Machine-learning estimates, not calculations

We ran ML-estimated r2SCAN+rVV10 on a film of Al(111) (Fm-3m) on RbTmS2(10-14) (R-3m) (remark: this method failed a lab check: work of separation) and found that its work of separation is 0.79 J m-2.

We ran ML-estimated r2SCAN+rVV10 on a film of ZrB2(10-11) (P6/mmm) on YbIn(110) (Pm-3m) and found that its work of separation is 2.59 J m-2.

When a film of Cu(110) (Fm-3m) on PtCoO2(0001) (R-3m) is calculated with ML-estimated r2SCAN+rVV10, the work of separation is 4.86 J m-2.

When a film of GaP(100) (F-43m) on CaI2(0001) (P-3m1) is calculated with ML-estimated r2SCAN+rVV10, the work of separation is 0.21 J m-2.

When a film of Ti3AlN(110) (Pm-3m) on Li2Se(110) (Fm-3m) is calculated with ML-estimated r2SCAN+rVV10 (remark: this method failed a lab check: work of separation), the work of separation is 1.76 J m-2.

When a film of YCo5(10-10) (P6/mmm) on TiGe2(111) (Fddd) is calculated with ML-estimated r2SCAN+rVV10, the work of separation is 3.29 J m-2.

When a film of ZrO2(111) (Fm-3m) on Y6WO12(01-12) (R-3) is calculated with ML-estimated r2SCAN+rVV10, the work of separation is 1.5 J m-2.

We ran ML-estimated r2SCAN+rVV10 on a film of InGaP2(100) (P-4m2) [zincblende (110)] on Nd2O3(0001) (P-3m1) and found that its work of separation is 0.72 J m-2.

When the interface between Os(0001) and Mo-ended SrMoO3(001) is calculated with ML-estimated r2SCAN+rVV10 (remark: this method has passed no lab check, and failed one on pairs that react), the work of separation is 2.93 J m-2.

We ran ML-estimated r2SCAN+rVV10 on a film of W5Si3(110) (I4/mcm) on TaGe2(10-10) (P6_222) and found that its work of separation is 3.63 J m-2.

When a film of Na(110) (Im-3m) on ZrB12(110) (Fm-3m) is calculated with ML-estimated r2SCAN+rVV10, the work of separation is 1.68 J m-2.

We ran ML-estimated r2SCAN+rVV10 on a film of NiMnSb(111) (F-43m) on Pt(111) (Fm-3m) and found that its work of separation is 4.43 J m-2.

We ran ML-estimated r2SCAN+rVV10 on a film of MgTe2O5(001) (Pbcn) on GeTe(11-20) (R3m) and found that its work of separation is 0.35 J m-2.

When the interface between Ce(111) and BiOCl(001) is calculated with ML-estimated r2SCAN+rVV10 (remark: this method failed a lab check: a work of adhesion's change between two substrates), the work of separation is 1.02 J m-2.

When Fm-3m Co2FeAl(110) on Fm-3m ScAs(100) is calculated with ML-estimated r2SCAN+rVV10, the work of separation is 2.17 J m-2.

When a film of Tb(10-11) (P6_3/mmc) on NbN(100) (Fm-3m) is calculated with ML-estimated r2SCAN+rVV10, the work of separation is 2.72 J m-2.